Values estimated by a neural network (not calculations):

With ML-HSE06, we obtain for HfCuBa3O6 (space group P-1) an ε∞ of 4.0.
With ML-r2SCAN, we obtain for TaSrON2 (space group C2/m) an ε∞ of 5.3.
Calculations on CrSrF5 (space group P212121) with ML-r2SCAN+U and HSE06 yield an ε∞ of 2.3.
Calculations on CrK2CsO4 (space group P-6m2) with ML-r2SCAN+U and HSE06 yield an ε∞ of 2.8.
With ML-r2SCAN, we obtain for NbTiBaCsO6 (space group R3m) a high-frequency dielectric constant ε∞ (r2SCAN) of 5.0.
Calculations on CaBa2Ge2O7 (space group P-421m) with ML-HSE06 yield an ε∞ of 2.9.
Calculations on SnCa2O2Te2 (space group C2/m) with ML-HSE06 yield an ε∞ of 6.8.
With ML-r2SCANh, we obtain for NbTi2Ag2ScO9 (space group Fmmm) an ε∞ of 5.8.
With ML-HSE06, we obtain for BaCoRuO5 (space group P-1) an ε∞ of 6.7.
With ML-HSE06, we obtain for Tl2SBr6 (space group P4/mnc) an ε∞ of 5.2.
With ML-HSE06, we obtain for TlCuTiS3 (space group Cmcm) an ε∞ of 11.
Calculations on BeCu2SiTe4 (space group I-4) with ML-HSE06 yield an ε∞ of 9.
With ML-r2SCAN, we obtain for Y2SiI2 (space group R-3m) a high-frequency dielectric constant ε∞ (r2SCAN) of 11.
Calculations on SbAuSeS2 (space group Pba2) with ML-r2SCAN yield a high-frequency dielectric constant ε∞ (r2SCAN) of 11.
With ML-r2SCAN+U and HSE06, we obtain for ZnCdMg2O4 (space group Pmn21) an ε∞ of 3.4.
With ML-HSE06, we obtain for SnBaN2 (space group R-3m) an ε∞ of 7.2.
With ML-r2SCAN+U and HSE06, we obtain for PdCoF6 (space group R-3) an ε∞ of 3.8.
Calculations on CdZnS2 (space group P-4m2) with ML-HSE06 yield an ε∞ of 5.2.
Calculations on BaZnSe2O6 (space group P21/c) with ML-HSE06 yield an ε∞ of 3.0.
With ML-r2SCAN, we obtain for PtMgF6 (space group R-3) a high-frequency dielectric constant ε∞ (r2SCAN) of 2.6.
With ML-r2SCAN, we obtain for RhAgCuInS4 (space group P21/m) a high-frequency dielectric constant ε∞ (r2SCAN) of 12.
Calculations on AsB3O6 (space group C2) with ML-HSE06 yield an ε∞ of 3.0.
With ML-r2SCAN, we obtain for Ca3Na2Ge2Te4Se2 (space group R-3m) an ε∞ of 9.
Calculations on In2TeO5 (space group Pnma) with ML-HSE06 yield an ε∞ of 4.8.
Calculations on BaTi2P4Se14 (space group C2/c) with ML-HSE06 yield an ε∞ of 6.7.
Calculations on LuMgBa2O4 (space group P4/mmm) with ML-r2SCAN yield an ε∞ of 6.4.
Calculations on ZnTiBN3 (space group Pmc21) with ML-r2SCAN yield a high-frequency dielectric constant ε∞ (r2SCAN) of 7.1.
With ML-r2SCAN+rVV10 and HSE06, we obtain for AlK2Te2 (space group Ibam) an ε∞ of 4.5.
With ML-HSE06, we obtain for NdK2P5O15 (space group Cc) an ε∞ of 2.4.
Calculations on CoCuF4 (space group I4/mcm) with ML-HSE06 yield an ε∞ of 2.6.
Calculations on FeTa3O7 (space group P21) with ML-r2SCAN+U and PBEsol+U yield an ε∞ of 9.
Calculations on SrHfS3 (space group Pnma) with ML-r2SCAN yield a high-frequency dielectric constant ε∞ (r2SCAN) of 7.2.